Estimates, from a fitted model

ML-estimated band gap [eV]:
Ge0.93Sn0.07O2 (P4_2/mnm, #136) 4.6
Sn2SBr2 2.1
Zn0.96Sb0.04O 3.3
Zn0.9Mn0.1Se 2.8
SrPtO2 1.4
TeFeAs2 0.38
Ba2ErTaO6 4.5
CuGaS0.76Se1.24 2.0
copper(II) iodide (CuI2) 1.5
Rb0.4Li1.6O 4.9
Ba2As1.75Bi0.25Se5 1.3
Al0.306Fe0.034Ga1.52In0.14O3 4.4
Eu2ZnSi2S6O 2.6
Tb2Si2B2SO9 4.8
Bi2Te2.2Se0.8 0.24
I-43d Ce2CdS4 2.2
SrCoS0.1Se0.9O 1.4
InGeS3 2.2
Ag3B6BrO10 3.8
Se0.94Pd0.06 1.4
Si0.97Sn0.03Cl2 3.7
SrTm2Se4 2.3
Dy3MoO6Br3 2.8
CsAsWO6 3.6